Surrogate-model predictions

According to estimated r2SCAN+rVV10, hexagonal Re(0001) on a cubic Lu₂Ti₂O₇(100) substrate (remark: this method failed a lab check: work of separation) has a work of separation of 1.3 J/m².
According to estimated r2SCAN+rVV10, V(110) deposited on HfO₂(100) (polar orthorhombic hafnia type) (remark: this method failed a lab check: a work of adhesion's change between two substrates) has a work of separation of 2.8 J/m².
According to estimated r2SCAN+rVV10, P-3m1 Ag2BaS2(10-11) on R3m KBrO3(11-20) has a work of separation of 0.4 J/m².
At the estimated r2SCAN+rVV10 level, tetragonal NbP(001) on a cubic KF(100) substrate (remark: this method failed a lab check: work of separation) shows a work of separation of 0.5 J/m².
At the estimated r2SCAN+rVV10 level, orthorhombic ScGe₂(010) on a cubic Li₂Te(110) substrate (remark: this method failed a lab check: work of separation) shows a work of separation of 0.6 J/m².
At the estimated r2SCAN+rVV10 level, hexagonal NbN(10-12) on a tetragonal Sn(100) substrate shows a work of separation of 2.9 J/m².
According to estimated r2SCAN+rVV10, P21/c As2Se3(010) on P63/mmc BN(0001) has a work of separation of 0.2 J/m².
At the estimated r2SCAN+rVV10 level, Fm-3m PtIn2(111) on P6422 TaSi2(10-10) shows a work of separation of 2.2 J/m².
At the estimated r2SCAN+rVV10 level, C2/m Al2O3(100) on Fd-3m MgAl2O4(111) shows a work of separation of 1.7 J/m².
At the estimated r2SCAN+rVV10 level, Cmcm Fe3Al2Si4(010) on Fm-3m YH2(111) shows a work of separation of 2.1 J/m².
According to estimated r2SCAN+rVV10, hexagonal Os(10-10) on a tetragonal Cu₂ZnSnS₄(100) substrate (remark: this method failed a lab check: work of separation) has a work of separation of 2.5 J/m².
According to estimated r2SCAN+rVV10, tetragonal CuAlS₂(101) on a rhombohedral BaSiF₆(11-20) substrate has a work of separation of 0.4 J/m².